Learned estimates of DFT results for known or invented materials

Mg3NiS4 [Pm-3m], at 300 K | ML-r2SCAN+U | anharmonic phonon linewidth as a percentage of phonon frequency (weighted by heat capacity) 1.73
Mg$_2$MnNbO$_6$ [P1, triclinic], temperature: 300 K | ML-r2SCAN+U | anharmonic phonon linewidth as a percentage of phonon frequency (weighted by heat capacity) 1.75
Sn$_6$Br$_4$O$_9$F$_2$ [P$\bar{1}$, triclinic], temperature: 300 K | ML-DFT-r2SCAN | anharmonic phonon linewidth as a percentage of phonon frequency (weighted by heat capacity) 1.98
MnPO$_4$ [Imma, orthorhombic], temperature: 300 K | ML-r2SCAN+U | anharmonic phonon linewidth as a percentage of phonon frequency (weighted by heat capacity) 1.37